Surrogate-model predictions

{"formula": "alpha-calcium difluoride", "case": "(Cu_i + N_F) complex", "xc": "estimated HSE06", "E_bind (energy released on pairing) for N_F (q = +1) + Cu_i (q = +2) ⇌ (N_F-Cu_i) (q = +3) [eV]": -0.26}
{"formula": "alpha-quartz SiO2", "sg": "P3221", "case": "As on Si's site next to Zn on Si's site", "xc": "ML-predicted HSE06", "remark": "shallow levels aren't counted", "(1-/3-) CTL above the VBM [eV]": 6.29}